Surrogate-model predictions

{"formula": "orthorhombic YCuS2 (100)/orthorhombic SrN6 (001)", "xc": "ML-r²SCAN+rVV10", "separation work [J m⁻²]": 0.8}
{"formula": "I4/mcm V5Si3(101) on P63mc PbI2(0001)", "xc": "ML-r²SCAN+rVV10", "remark": "this method failed a lab check: work of separation", "separation work [J m⁻²]": 1}
{"formula": "cubic Co (110)/monoclinic ZnWO4 (010)", "xc": "ML-r²SCAN+rVV10", "remark": "this method failed a lab check: work of separation", "separation work [J m⁻²]": 1.2}
{"formula": "Fm-3m LaS(100) on P4/mmm NbIr(101)", "xc": "ML-r²SCAN+rVV10", "separation work [J m⁻²]": 2}
{"formula": "tetragonal V8N (100)/cubic LaCd (111)", "xc": "ML-r²SCAN+rVV10", "separation work [J m⁻²]": 2.9}
{"formula": "tetragonal CuAlSe2 (110)/hexagonal CrSi2 (10-10)", "xc": "ML-r²SCAN+rVV10", "separation work [J m⁻²]": 1.5}
{"formula": "cubic SrCl2 (111)/cubic NbFeSb (110)", "xc": "ML-r²SCAN+rVV10", "separation work [J m⁻²]": 0.6}
{"formula": "hexagonal ThNi2 (0001)/W (100) (Pm-3n)", "xc": "ML-r²SCAN+rVV10", "separation work [J m⁻²]": 5.3}
{"formula": "cubic Pt (111)/orthorhombic BaBr2 (101)", "xc": "ML-r²SCAN+rVV10", "remark": "this method failed a lab check: work of separation", "separation work [J m⁻²]": 0.6}
{"formula": "cubic Sc3InN (110)/cubic NaI (100)", "xc": "ML-r²SCAN+rVV10", "remark": "this method failed a lab check: work of separation", "separation work [J m⁻²]": 0.5}
{"formula": "I-42m V3S(110) on P213 CoSi(100)", "xc": "ML-r²SCAN+rVV10", "separation work [J m⁻²]": 3.5}
{"formula": "Pm-3m AuZn(100) on Pnma ZrPtGe(100)", "xc": "ML-r²SCAN+rVV10", "separation work [J m⁻²]": 3.5}
{"formula": "La (001)/MoSi-terminated Mo3Si (001)", "xc": "ML-r²SCAN+rVV10", "remark": "this method has passed no lab check, and failed one on pairs that react", "ideal work of separation (W_sep) [J m⁻²]": 2.9}
{"formula": "cubic Al (100)/trigonal Sm2O2S (01-11)", "xc": "ML-r²SCAN+rVV10", "remark": "this method failed a lab check: work of separation", "separation work [J m⁻²]": 1}
{"formula": "orthorhombic BaPd (010)/cubic PrMg2 (110)", "xc": "ML-r²SCAN+rVV10", "separation work [J m⁻²]": 1.1}
{"formula": "P6/mmm ScB2(11-20) on P21212 Pd7Se4(010)", "xc": "ML-r²SCAN+rVV10", "separation work [J m⁻²]": 3.9}